Surrogate-model predictions for known or invented materials (not simulated directly).

Compound; Theory; ρ_mass [g/cm³]
a-Ga0.14Si0.14As0.22Te0.41S0.09; an ML model of a learned potential; 4.53
a-Mg0.15Te0.75S0.1; an ML model of a learned potential; 5.23